Surrogate-model predictions

crystal, method, remark, work of separation [J/m²]
cubic ThN(100)/B2 NdZn(111), estimated r2SCAN+rVV10, -, 1.93
cubic ZrRu(100)/cubic CdS(110), estimated r2SCAN+rVV10, this method failed a lab check: work of separation, 2.46
R-3m NaRhO2(0001) on Fd-3m Si(110), estimated r2SCAN+rVV10, -, 0.92
body-centered cubic Na(100)/hexagonal NiAs(10-10), estimated r2SCAN+rVV10, -, 1.46
Ca(001)/TiB(101) interface, estimated r2SCAN+rVV10, "this method has passed no lab check, and failed one on pairs that react", 2.23
pyrite-type PdSb2(111)/trigonal Sc2C(0001), estimated r2SCAN+rVV10, -, 2.59
Fm-3m YN(100) on P-4m2 AlGaAs2(001) [zincblende (100)], estimated r2SCAN+rVV10, -, 1.07
P4/mmm TiAl(101) on Pm-3m TmAu(111), estimated r2SCAN+rVV10, -, 2.69